At the ML-r²SCAN level, the RuPd₃In₄(110) surface (P4/mmm, No. 123) shows a surface energy γ of 1.07 J m⁻².
According to ML-r2SCAN0, Ba₃TiO₅ (I4/mcm, No. 140) has a high-frequency relative permittivity of 3.49.
At the ML-r²SCAN level, NiMnAl11 (C2/m) shows an estimated band gap of 0.00 eV.
At the ML-HSE06 + spin-orbit coupling level, ZnSe/In0.5Al0.25Ga0.25P on InP(001) (remark: this method failed a lab check) shows a valence band offset (first layer relative to the second layer) of -0.28 eV.
According to ML-HSE, K₆RbBAs₇S₁₅ (P1̄, No. 2) has an estimated band gap of 2.37 eV.
At the ML-r2SCAN+rVV10 level, bilayer NaW2O2I6 (remark: this method failed a lab check) shows a work of separation of 0.253 J m⁻².
At the ML-r2SCAN+rVV10 level, a Ti(0001)/quartz-structured SiO₂(0001) stack (remark: this method failed a lab check) shows a work of separation of 0.64 J m⁻².
At the ML-r²SCAN level, an IrSi contact on 6H-SiC(0001̄) shows a specific interface energy γ_i of 1.60 J m⁻².